Values estimated by a neural network (not simulated directly)

Within ML-r2SCAN+rVV10, a Sc2Te3 (001) [Fddd]/BiGaO3 (100) [Pcca] junction, lattice match 2 (remark: this method failed a lab check) is found to have a work of separation W_sep of 1.10 J m⁻².

Within ML-DFT-r2SCAN, Sr2MnFeZn2Al2 [P-4m2, #115] is found to have a predicted Eg of 0.00 eV.